Estimates, from a fitted model

ML-estimated thermal conductivity κ [W/m·K]
Sr2N0.96I0.04Cl | 2.3
Li2ZnF4 | 2.9
BeAl1.98Cr0.02O4 | 29
Li7YSb2C2S12 | 0.9
LiBSeO | 4.0
HfSGa | 19
SrVO3F | 2.1
TiSbPd | 3.1
YLuO3 (P-3m1) | 4.8
CdClI | 0.9
NiGe0.06Si0.94N2Al0.02O0.03 | 17
Na3GdSb2 | 1.6
NaAg5Te3 | 0.22
Y2CrAgTeO4 | 1.7
MgSiN0.4P1.6Yb0.02O0.03 | 7.5
HfNa2P2 | 3.1
NF3 | 2.0
Cd0.88Fe0.12Se | 2.1
SrSnAs2O8 | 3.6
Ce3V2Ag3Cl6O8 | 1.0
TlI3 | 0.44
Nb0.2Mo0.8B2 | 47
MgBiBr2O (Cmcm, No. 63) | 0.9
LaPO | 3.0